| Compound | Space group | Case | Theory | Remark | Result |
|---|---|---|---|---|---|
| a-Zn0.94Ta0.06O0.676N0.276 | - | - | ML-r²SCAN+rVV10 | a learned potential made the glass | density 5.8 g/cm³ |
| Ta3Zn4Al2Sb3 | P-42m | - | ML-r²SCAN+rVV10 | - | shear modulus 70 GPa |
| Cu2TiAl intermetallic | Fm-3m | (111) surface | ML-DFT (r2SCAN) | - | surface energy 2.1 J/m² |
| V4TiAs6 | Cmcm | (130) surface | ML-DFT (r2SCAN) | - | work function 4.7 eV |